ML estimates for materials that may not exist (not calculations).

With ML-r2SCAN shifted to the HSE06 gap, we obtain for Y2NaCsO4 in Cmcm, no. 63 a Abbe number of 39.8.

Calculations on VNdNaKO5 in P4/nmm, no. 129 with ML-r²SCAN yield a bulk over shear modulus of 1.97.